Compound; Theory; Remark; Formation energy E_f [eV atom⁻¹]
amorphous Si50Al40As10 oxide; ML-r²SCAN+rVV10; a learned potential made the glass; -2.88
tantalum lead oxide glass (Ta0.92Pb0.08O2.38); ML-r²SCAN+rVV10; a learned potential made the glass; -2.95
Si-H-C-O glass (11 at.% H, 9 at.% C and 5 at.% O, balance Si, density 2.529 g/cm³); ML-r²SCAN+rVV10; a learned potential made the glass; 0.03
TaHfSiON glass (16.5 at.% Ta, 15.1 at.% Hf, 4.3 at.% Si, 32 at.% O and 32 at.% N); ML-r²SCAN+rVV10; a learned potential made the glass; -2.32
amorphous Sn61Al39 oxide; ML-r²SCAN+rVV10; a learned potential made the glass; -2.24
In-S-Ta glass (29 at.% S and 25 at.% Ta, balance In); ML-r²SCAN+rVV10; a learned potential made the glass; -0.31
amorphous Al96Ti4 oxide; ML-r²SCAN+rVV10; a learned potential made the glass; -3.22
silicon zirconium boron oxide glass (Si0.8Zr0.12B0.08O1.96); ML-r²SCAN+rVV10; a learned potential made the glass; -3.01
tungsten boron oxide glass (B/(W+B) = 0.28); ML-r²SCAN+rVV10; a learned potential made the glass; -2.25
Ta-Al-C glass (25 at.% Al and 23 at.% C, balance Ta, density 1.877 g/cm³); ML-r²SCAN+rVV10; a learned potential made the glass; -0.13
W-Ta-N-Co glass (33 at.% Ta, 14 at.% N and 10 at.% Co, balance W); ML-r²SCAN; a learned potential made the glass; 0.02
zirconium aluminum oxide glass (Al/(Zr+Al) = 0.41); ML-r²SCAN+rVV10; a learned potential made the glass; -3.49
amorphous Si85N15 at 2.250 g/cm³; ML-r²SCAN+rVV10; a learned potential made the glass; 0.02
tin aluminum oxide glass (Al/(Sn+Al) = 0.34); ML-r²SCAN+rVV10; a learned potential made the glass; -2.17
Co-B-P glass (14 at.% B and 6 at.% P, balance Co); ML-r²SCAN; a learned potential made the glass; 0.01
amorphous Al65B35 at 2.215 g/cm³; ML-r²SCAN+rVV10; a learned potential made the glass; 0.19
AlSiBON glass (32.3 at.% Al, 8.3 at.% Si, 3.1 at.% B, 29.9 at.% O and 26.5 at.% N); ML-r²SCAN+rVV10; a learned potential made the glass; -2.19
gallium hafnium oxide glass (Ga0.86Hf0.14O1.57); ML-r²SCAN+rVV10; a learned potential made the glass; -2.28
amorphous Al50B19Ga16I15 oxide; ML-r²SCAN+rVV10; a learned potential made the glass; -2.49
SiBYON glass (26 at.% Si, 9.9 at.% B, 3.5 at.% Y, 37.6 at.% O and 23 at.% N); ML-r²SCAN+rVV10; a learned potential made the glass; -2.16
amorphous In66P34 oxide; ML-r²SCAN+rVV10; a learned potential made the glass; -2.12
amorphous S79N14Zn7 oxide; ML-r²SCAN+rVV10; a learned potential made the glass; -1.66
Si-N-H-O glass (39 at.% N, 10 at.% H and 8 at.% O, balance Si, density 2.369 g/cm³); ML-r²SCAN+rVV10; a learned potential made the glass; -1.02
aluminum hafnium zirconium silicon oxide glass (Hf/(Al+Hf+Zr+Si) = 0.33, Zr/(Al+Hf+Zr+Si) = 0.09, Si/(Al+Hf+Zr+Si) = 0.09); ML-r²SCAN+rVV10; a learned potential made the glass; -3.41